Estimates for ideal, clean interfaces

TiO₂ (101) (I4₁/amd) covered by orthorhombic Gd₃GaO₆ (110) by ML-predicted r2SCAN+rVV10 => work per unit area to separate the interface into two free surfaces 1.57 J/m²
P-31c Ti3O(10-10) on I41/amd Sn(101) by ML-predicted r2SCAN+rVV10 => work per unit area to separate the interface into two free surfaces 2.75 J/m²
orthorhombic Ag₂SiO₃ (001) covered by tetragonal Ti₅Si₄ (001) by ML-predicted r2SCAN+rVV10 (remark: this method failed a lab check: work of separation) => work per unit area to separate the interface into two free surfaces 2.96 J/m²
cubic Co₂MnSi (111) covered by cubic YZn (111) by ML-predicted r2SCAN+rVV10 => work per unit area to separate the interface into two free surfaces 3.68 J/m²
cubic KZnF₃ (100) covered by monoclinic BiSe₂ (100) by ML-predicted r2SCAN+rVV10 => work per unit area to separate the interface into two free surfaces 0.56 J/m²
P6/mmm VB2(10-11) on P4/nmm BiOBr(001) by ML-predicted r2SCAN+rVV10 (remark: this method failed a lab check: work of separation) => work per unit area to separate the interface into two free surfaces 0.37 J/m²
cubic HfRu (100) covered by B2 NdCd (111) by ML-predicted r2SCAN+rVV10 => work per unit area to separate the interface into two free surfaces 3.51 J/m²
tetragonal Cu₂WS₄ (001) covered by trigonal CaCd₂As₂ (0001) by ML-predicted r2SCAN+rVV10 => work per unit area to separate the interface into two free surfaces 0.39 J/m²